Estimated by a model fitted to DFT

| compound | symmetry | system | theory | remark | result |
|---|---|---|---|---|---|
| 4H-SiC | - | substitutional Sn impurity at the Si site complexed with a substitutional B impurity at the Si site | estimated HSE06 | - | binding energy Eb for (B_Si-Sn_Si)′ from B_Si′ + Sn_Si^× (positive = bound) 0.14 eV |
| m-ZrO2 | - | substitutional In impurity at the Zr site complexed with a substitutional Ca impurity at the Zr site | ML-predicted HSE06 | shallow levels aren't counted | (-/3-) defect level above the top of the valence band 1.67 eV |
| alpha-Al2O3 | R-3c | Zr on Al's site next to interstitial C | ML-predicted HSE06 | shallow levels aren't counted | (+/0) defect level above the top of the valence band 4.34 eV |
| ferroelectric orthorhombic HfO2 | - | substitutional Lu impurity at the Hf site complexed with a substitutional F impurity at the O site | ML-predicted HSE06 | - | binding energy Eb for Fermi energy at the conduction band edge (positive = bound) 0.22 eV |
| In2O3 | Ia-3 | H migration by the interstitial mechanism, bixbyite, charge +1 | ML-estimated HSE06 | - | migration barrier 0.89 eV |
| c-Si | - | O interstitial complexed with an Ag substitutional | ML-estimated HSE06 | shallow levels aren't counted | (0/-) defect level above the top of the valence band 0.79 eV |
| alpha-quartz SiO2 | P3221 | substitutional Li impurity at the Si site complexed with a substitutional F impurity at the O site | ML-estimated HSE06 | - | binding energy Eb for Fermi energy at the valence band edge (positive = bound) 1.37 eV |